Estimated by a model fitted to DFT

compound	method	work of separation [J/m²]
TiIr<sub>3</sub> (100) on NbSb<sub>2</sub> (10-1)	surrogate r2SCAN+rVV10	2.89